Q: What does ML-r2SCAN+U give for Mo1 O5 Ta1 in C2/c, no. 15?
A: The electron effective mass m* is 0.88 m0.

Task: estimate the ML-r2SCAN+rVV10 result for C6 Cl2 N4 Se2 in P21/c, no. 14.
Answer: electron effective mass m* 2.71 m0

Task: estimate the ML-r2SCAN+U result for Ba1 Cr1 F8 Sn2 in P-1, no. 2.
Answer: electron effective mass m* 0.99 m0

Task: estimate the ML-r2SCAN+rVV10 result for Sr2LaAlSe5 in Cmc21.
Answer: electron effective mass m* 0.48 m0